Surrogate-model predictions

Calculations on a film of Au(111) on PdAs2(100) with ML-predicted r2SCAN+rVV10 yield a work of separation of 1.74 J/m².